Estimated by a model fitted to DFT

surrogate r²SCAN+rVV10 predicts that Ama2 Sr2SnS4(010) on Fd-3m Lu2Sn2O7(110) has a work of separation of 1.03 J/m².
surrogate r²SCAN+rVV10 predicts that SiO2(100) (rutile structure) covered by Ce(001) (remark: this method failed a lab check: a work of adhesion's change between two substrates) has a work of separation of 1.13 J/m².
surrogate r²SCAN+rVV10 gives I4/mmm Pt2Si(112) on P63/mmc TlInS2(0001) (remark: this method failed a lab check: work of separation) a work of separation of 0.77 J/m².
surrogate r²SCAN+rVV10 predicts that MoN(10−10) (δ-MoN type) covered by Pb(001) (remark: this method has passed no lab check, and failed one on pairs that react) has a work of separation of 0.96 J/m².
surrogate r²SCAN+rVV10 gives trigonal BaMg2Bi2(0001) on a tetragonal AgYTe2(101) substrate a work of separation of 0.6 J/m².
surrogate r²SCAN+rVV10 predicts that cubic ScPd3(110) on a rhombohedral Zr3O(0001) substrate has a work of separation of 4.48 J/m².
surrogate r²SCAN+rVV10 predicts that monoclinic MoO2(010) on an orthorhombic AuSn4(010) substrate has a work of separation of 0.56 J/m².
surrogate r²SCAN+rVV10 gives rutile RuO2(110) on a hexagonal Mg(10-11) substrate a work of separation of 3.47 J/m².
surrogate r²SCAN+rVV10 predicts that B2 TbMg(100) on a tetragonal CuMnAs(100) substrate has a work of separation of 2.6 J/m².
surrogate r²SCAN+rVV10 gives rhombohedral Sb(0001) on a tetragonal Cr5B3(112) substrate a work of separation of 2.22 J/m².
surrogate r²SCAN+rVV10 predicts that cubic V3Sb(100) on an orthorhombic GeS(100) substrate (remark: this method failed a lab check: work of separation) has a work of separation of 2.29 J/m².
surrogate r²SCAN+rVV10 predicts that hexagonal Tc(10-10) on an orthorhombic PtF4(110) substrate (remark: this method failed a lab check: work of separation) has a work of separation of 3.73 J/m².